# Estimates from a network trained on simulations for known or invented materials

[ML-r2SCAN] Cs5SnP3 (C2/m) (remark: without LO-TO splitting): highest Γ-point phonon frequency = 336 cm-1
[ML-r2SCAN and r2SCAN+rVV10] CsAgIn2Te4 (C2/c): εs = 11
[ML-r2SCAN] Y8Mg6Ga2Rh5 (Pc): G = 26 GPa
[ML-r2SCAN+rVV10] Cd(0001) on Ti5Si3(10−10) (Mn5Si3 structure) (remark: this method failed a lab check): ideal work of separation (W_sep) = 1.8 J/m^2
[ML-r2SCAN+U] Ca3Mn2NbP2O14 (C2), 300 K: lattice thermal conductivity κ_pure of isotopically pure material = 1.6 W/(m·K)
[ML-PBEsol] LaHgGa (P-6m2), (20-21) surface plane: work function Φ = 3.4 eV
[ML-r2SCAN] Sr2LaSc4Sb4S3 (I4/mmm): resistivity ρ at 300 K = 49 uOhm cm
[ML-r2SCAN] CaPtZr (P-3m1) (remark: without LO-TO splitting): highest Γ-point phonon frequency = 206 cm-1
[ML-HSE06] Ba2YWO6 (C2/m): predicted energy gap = 1.0 eV
[ML-r2SCAN, quasi-harmonic to first order] Sc2AlCrCu2O6 (P63/mmc): αV/3 at 300 K (r2SCAN) = 5 ppm/K
[ML-r2SCAN+rVV10] Y4Sc2Se9 (P-1): hole effective mass mp* = 0.7 m₀
[ML-r2SCAN] BiSbO2S (P21): bulk elastic modulus = 27 GPa